Estimated by a model fitted to DFT

According to ML-estimated HSE06, a Si_In substitution beside Li on the In site in zinc-blende InP (remark: shallow levels aren't counted) has a ε(0/-1) measured down from the conduction band edge of 1.17 eV. According to surrogate HSE06, Si on N's site next to a vacancy of Ga in wurtzite GaN (remark: shallow levels aren't counted) has a E_C − ε(0/-2) of 0.76 eV. According to estimated HSE06, C substituting for Sn paired with a Ni atom at an interstitial site in rutile SnO2 (remark: shallow levels aren't counted) has a E_C − ε(+1/0) of 0.53 eV. At the ML-predicted HSE06 level, interstitial Li next to interstitial O in theta-Al2O3 (remark: shallow levels aren't counted) shows a charge transition level (+1/-1) below the conduction band minimum of 3.84 eV. According to ML-estimated HSE06, a S_O substitution beside Re at a Ga site in β-Ga2O3 (remark: shallow levels aren't counted) has a +5/+4 transition level relative to the CBM (downward) of 3.33 eV. At the ML-predicted HSE06 level, an extra, interstitial C atom next to a Li interstitial in α-quartz SiO2 (remark: shallow levels aren't counted) shows a depth of the +2/+1 level below the CBM of 5.56 eV. According to ML-predicted HSE06, C substituting for N and Ga substituting for N on neighbouring sites in Si2N2O [Cmc21] (remark: shallow levels aren't counted) has a depth of the 0/-1 level below the CBM of 3.47 eV. At the surrogate HSE06 level, substitutional Se on the N site immediately neighbouring the Te-on-N substitution in beta-Si3N4 [P63/m] (remark: shallow levels aren't counted) shows a transition level below conduction band (0/-2) of 0.69 eV.